| Formula | Method | Mass density ρm [g/cm³] |
|---|---|---|
| amorphous Ge49As31Te20 | an ML model of a learned potential | 5.1 |
| amorphous Ge21Si27S52 | an ML model of a learned potential | 2.3 |
| amorphous Mg0.45Sc0.41Si0.14O1.345 | an ML model of a learned potential | 3.3 |
| amorphous Si25Sb25As38S12 | an ML model of a learned potential | 4.4 |